Estimates for ideal, clean interfaces

Q: What does ML-estimated r2SCAN+rVV10 give for the LiAlSi(110) [F-43m]/SrSnO3(001) [Pnma] interface?
A: The work of separation per unit area is 2.15 J m-2.